Estimated by a model fitted to DFT

crystal & functional & remark & work of separation W_sep [J/m2] \\
\hline
P4/nmm LiOH(001) on Pnnm FeP2(001) & ML-estimated r²SCAN+rVV10 & - & 0.47 \\
cubic Mo3Ge(110)/β-W(110) junction & ML-estimated r²SCAN+rVV10 & - & 6.8 \\
rhombohedral BaGeF6(01-12)/orthorhombic antiperovskite Sr3SiO(010) junction & ML-estimated r²SCAN+rVV10 & - & 1.43 \\
Ti(0001) bonded to ZrO2(101) (tetragonal zirconia type) & ML-estimated r²SCAN+rVV10 & this method failed a lab check: a work of adhesion's change between two substrates & 2.89 \\
hexagonal NbSi2(10-10)/cubic TaIr3(100) junction & ML-estimated r²SCAN+rVV10 & - & 5.03 \\
I-42m Cu2WS4(001) on Pm-3m SrMnO3(100) & ML-estimated r²SCAN+rVV10 & - & 0.68 \\
cubic LaH2(111)/cubic InP(111)A junction & ML-estimated r²SCAN+rVV10 & this method failed a lab check: work of separation & 1.6 \\
Pm-3m TmAu(100) on Fm-3m Pt(100) & ML-estimated r²SCAN+rVV10 & - & 5.16 \\
D8m V5Si3(100)/NaCl-type ErAs(100) junction & ML-estimated r²SCAN+rVV10 & - & 2.42 \\
Cr(110) bonded to lithium metasilicate-structured Li2SiO3(100) & ML-estimated r²SCAN+rVV10 & this method failed a lab check: a work of adhesion's change between two substrates & 0.73 \\
Fm-3m YB12(100) on Pnma HfSi(210) & ML-estimated r²SCAN+rVV10 & - & 3.45 \\
Fm-3m Co2MnAl(100) on P6/mmm NbB2(10-11) & ML-estimated r²SCAN+rVV10 & - & 4.03 \\
orthorhombic Pd3B(001)/α-Al(100) junction & ML-estimated r²SCAN+rVV10 & - & 3.32 \\
Fm-3m Cu(100) on I4/mcm Cr5B3(001) & ML-estimated r²SCAN+rVV10 & - & 4.04 \\
Pm-3m VTc(110) on Pm-3m Sc3InN(110) & ML-estimated r²SCAN+rVV10 & - & 2.69 \\
hexagonal VB2(10-12)/tetragonal AlInAs2(001) [zincblende (100)] junction & ML-estimated r²SCAN+rVV10 & this method failed a lab check: work of separation & 2.32 \\
face-centered cubic Ni(111)/trigonal La2O2S(0001) junction & ML-estimated r²SCAN+rVV10 & this method failed a lab check: work of separation & 1.26 \\
tetragonal Ti5Si4(001)/cubic LaMg(110) junction & ML-estimated r²SCAN+rVV10 & - & 2.53 \\
orthorhombic Ti9Se2(010)/cementite-type Cr3C(001) junction & ML-estimated r²SCAN+rVV10 & - & 3.73 \\
tetragonal CuAl2(101)/rhombohedral CuGaO2(01-12) junction & ML-estimated r²SCAN+rVV10 & this method failed a lab check: work of separation & 1.36 \\
tetragonal ZrSiS(001)/layered LiNbO2(0001) junction & ML-estimated r²SCAN+rVV10 & this method failed a lab check: work of separation & 0.79 \\
tetragonal MoO2(100)/trigonal PtS2(0001) junction & ML-estimated r²SCAN+rVV10 & this method failed a lab check: work of separation & 0.23 \\
Im-3m Li(110) on Cmcm YGe(001) & ML-estimated r²SCAN+rVV10 & - & 1.44 \\
fcc Pt(111)/cubic RuAl(110) junction & ML-estimated r²SCAN+rVV10 & - & 4.88 \\